ML estimates for materials that may not exist (not first-principles results).

When CoSi on BP(001) is calculated with ML-r2SCAN, the interface energy per unit area is 1.81 J/m^2.
We ran ML-r2SCAN on CrB on AlGaSb2(110) and found that its interface energy per unit area is 1.74 J/m^2.
We ran ML-r2SCAN on La/InP(110) and found that its interface energy per unit area is -3.82 J/m^2.
When Ti2Ga/CdSe(0001) is calculated with ML-r2SCAN, the interface energy per unit area is -0.10 J/m^2.
We ran ML-r2SCAN on V5Si3/6H-SiC(000-1) and found that its interface energy per unit area is 2.68 J/m^2.
We ran ML-r2SCAN on BeCu/Si(110) and found that its interface energy per unit area is 1.10 J/m^2.
We ran ML-r2SCAN on NbCo2Ga on β-Ga2O3(100) and found that its interface energy per unit area is 1.73 J/m^2.
When Ti3Pd5 on diamond(001) is calculated with ML-r2SCAN, the interface energy per unit area is 3.39 J/m^2.
We ran ML-r2SCAN on HfN on AlAs(001) and found that its interface energy per unit area is 1.01 J/m^2.
When Ni3Sn4 on ZnO(000-1) is calculated with ML-r2SCAN, the interface energy per unit area is 1.14 J/m^2.
We ran ML-r2SCAN on Mo5Si3 on AlGaSb2(001) and found that its interface energy per unit area is 1.47 J/m^2.
When LaNi3/β-Ga2O3(100) is calculated with ML-r2SCAN, the interface energy per unit area is -2.54 J/m^2.
When CuGa2/diamond(001) is calculated with ML-r2SCAN, the interface energy per unit area is 3.81 J/m^2.
When NbAu2/InGaP2(001) is calculated with ML-r2SCAN, the interface energy per unit area is 0.89 J/m^2.
We ran ML-r2SCAN on Ti2Cu3 on ZnO(0001) and found that its interface energy per unit area is -2.84 J/m^2.
When Mo3Si/CdS(000-1) is calculated with ML-r2SCAN, the interface energy per unit area is 1.08 J/m^2.
When Ni4B3/GaAs(110) is calculated with ML-r2SCAN, the interface energy per unit area is 1.26 J/m^2.
When TaNi2/AlSb(110) is calculated with ML-r2SCAN, the interface energy per unit area is 0.74 J/m^2.
We ran ML-r2SCAN on NbGe2/CdSe(000-1) and found that its interface energy per unit area is 1.07 J/m^2.
When HfSi/GaN(0001) is calculated with ML-r2SCAN, the interface energy per unit area is 0.38 J/m^2.
We ran ML-r2SCAN on Hf3Si2/Ge(001) and found that its interface energy per unit area is 0.77 J/m^2.
We ran ML-r2SCAN on Ca2N/ZnS(110) and found that its interface energy per unit area is -1.51 J/m^2.
When Pd3Sn/β-Ga2O3(100) is calculated with ML-r2SCAN, the interface energy per unit area is 1.64 J/m^2.
We ran ML-r2SCAN on RhSn/ZnO(10-10) and found that its interface energy per unit area is 1.25 J/m^2.